Values estimated by a neural network for known or invented materials (not simulated directly).

crystal; symmetry; case; theory; remark; result
La₃Sn₁₂ThS₁₆(211) surface; Fm-3; -; ML-RPBE; -; adsorption energy of atomic hydrogen at the GGA-RPBE level 0.0 eV
CaPb₂Bi₂(110) surface; Cmcm; -; ML-r2SCAN meta-GGA; -; work function φ 3.8 eV
ordered Ba₀.₇₅Ca₀.₂₅Te; P2/c; -; ML-r²SCAN+rVV10; -; modulus of rigidity (G) 19 GPa
amorphous Ni30Zr46Nb14Al10; -; -; ML-r2SCAN meta-GGA; a learned potential made the glass; density (d) 7.1 g/cm^3
CaSrTeSe; R3m; at 300 K; ML-r²SCAN+rVV10; -; lattice thermal conductivity without isotope scattering 6 W/m-K
Pt₂Ge₃(100)/RbNdS₂(10-11) interface; -; -; ML-r²SCAN+rVV10; this method failed a lab check; ideal work of separation (W_sep) 0.9 J/m2
AgMg₂(PO₄)₂; P2₁/c; -; ML-HSE06 hybrid DFT; -; estimated band gap 2.2 eV
AgNb₂Te₄; C2/m; -; ML-DFT (PBEsol); -; estimated band gap 0.0 eV
Rb₂TiO₃; Aea2; -; ML-r2SCAN meta-GGA; -; E_f -2.6 eV per atom
Ge₃₄S₄₆Se₂₀ glass; -; -; ML-r²SCAN+rVV10; a learned potential made the glass; Young's modulus 16 GPa
CrSBr(001) deposited on BP(110); -; -; ML-r²SCAN+rVV10 with HSE06 band edges; -; valence band offset E_v(CrSBr) − E_v(BP) -0.8 eV
AlN(11-20)/tetragonal ZrO₂(101) interface; -; -; ML-r²SCAN+rVV10; this method failed a lab check; ideal work of separation (W_sep) 2.3 J/m2
SZrSi₂O₈; Pm; -; ML-r2SCAN meta-GGA; -; compression modulus 35 GPa
Ca₃YO₄; P-31m; -; ML-r2SCAN meta-GGA; -; estimated band gap 0.0 eV
interface of LaScO₃ with BiLuO₃ grown on PbSnO₃(001); -; -; an ML model of a dielectric-dependent hybrid+SOC; this method failed a lab check; conduction band offset E_c(BiLuO₃) − E_c(LaScO₃) -1.6 eV
YbNiSi; Pnma; -; ML-r2SCAN meta-GGA; -; ω_p 2.8 eV
NbRu₃; P-6m2; -; ML-r2SCAN meta-GGA; -; orientation-averaged linear expansion coefficient α(300 K) 7 ×10⁻⁶ K⁻¹
GaP0.375Sb0.625/In0.4375Al0.3125Ga0.25P on GaAs(001); -; -; ML-HSE06+SOC; this method failed a lab check; conduction band offset E_c(In₀.₄₃₇₅Al₀.₃₁₂₅Ga₀.₂₅P) − E_c(GaP₀.₃₇₅Sb₀.₆₂₅) -0.1 eV
93.6SiO₂–6.4Nb₂O₅ glass (mol%); -; -; an ML model of a learned potential; -; mass per unit volume 2.4 g/cm^3
In₈IrSi₇O₂₈; P1; -; ML-HSE06 hybrid DFT; -; estimated band gap 2.3 eV
Gd₃ScMgHf₃O₁₃; P6₃; -; ML-HSE06 hybrid DFT; -; estimated band gap 5.8 eV
Tl₂ZnTe₂; Ibam; -; ML-r²SCAN+rVV10; without LO-TO splitting; highest-frequency Γ mode without LO–TO splitting 175 cm-1
FeCoSb₁₂OsPt; C2/m; -; ML-r²SCAN+rVV10; -; ω_p 1.5 eV
HgSeS3; P31; -; ML-r2SCAN meta-GGA; -; compression modulus 15 GPa
amorphous Ti48Ge37Y15 oxide; -; -; ML-r2SCAN meta-GGA; a learned potential made the glass; formation energy E_f -2.7 eV per atom
Ti₂VN₃; P-3m1; -; ML-r²SCAN, quasi-harmonic to first order; -; mean linear thermal expansion coefficient at 300 K from r2SCAN 7 ×10⁻⁶ K⁻¹
Ba₄Sr₂Nb₃N₉; P4/mbm; -; ML-r²SCAN+rVV10; -; electron effective mass 0.8 m_0
Zr3Fe on amorphous Al2O3; -; -; ML-r2SCAN meta-GGA; "a learned potential made the glass; this method failed a lab check"; EWF 3.6 eV
trigonal SiO₂(10-10) deposited on K₂S₃(010); -; -; ML-r²SCAN+rVV10 with HSE06 band edges; -; valence band offset E_v(SiO₂) − E_v(K₂S₃) -3.5 eV
interface of In₀.₅₆₂₅Al₀.₁₈₇₅Ga₀.₂₅As with AlAs₀.₅₆₂₅Sb₀.₄₃₇₅ grown on InAs₀.₆₂₅P₀.₃₇₅(001); -; -; ML-HSE06+SOC; this method failed a lab check; valence band offset E_v(In₀.₅₆₂₅Al₀.₁₈₇₅Ga₀.₂₅As) − E_v(AlAs₀.₅₆₂₅Sb₀.₄₃₇₅) 0.0 eV
Ga₃₈Ge₂₇Se₃₅ glass; -; -; ML-r²SCAN with HSE06's shift; "a learned potential made the glass; this method failed a lab check"; estimated Tauc gap energy E_T 0.9 eV
Zn₂BeS₃(132) surface; Imm2; -; ML-r2SCAN meta-GGA; -; ionisation energy 6.5 eV